Compound; Space group; Case; Theory; Remark; Result
amorphous Al0.42Zr0.31Hf0.22Ti0.05Ox; -; -; ML-r2SCAN+rVV10; a learned potential made the glass; formation energy -3.49 eV/atom
cubic Cs2PbCl6(110)/cubic YNiBi(110) interface; -; -; ML-r2SCAN+rVV10; this method failed a lab check; work of separation 1.83 J/m²
zinc tin arsenide (ZnSnAs2); I-42d; (1 1 0) surface; an ML model of the study of adsorption in HSE06+D4 (starting from r2SCAN's structures); -; adsorption energy of H by HSE06+D4 -0.15 eV
La3Zr2Pt12Se4; P-3m1; -; ML-r2SCAN meta-GGA; without LO-TO splitting; top optical phonon 244 cm⁻¹
interface between Ir(111) and Y2Si2O7(110); -; -; ML-r2SCAN+rVV10; this method failed a lab check; work of separation 1.14 J/m²
Ni12Cu3Zn; P4/mmm; -; ML-r2SCAN meta-GGA; -; resistivity at 300 K 4.8 μΩ cm
PtHfTeSe6(1 0 0) slab; P4212; from the bulk band edges; ML-r2SCAN meta-GGA; -; ionization potential 5.51 eV
stack with a mixed oxide of phosphorus (50%) and uranium (50%) between amorphous SiO2 and amorphous HfO2; -; -; ML-r2SCAN meta-GGA; "a learned potential made the glass; this method failed a lab check; the HfO2 is largely crystalline"; threshold shift -0.452 V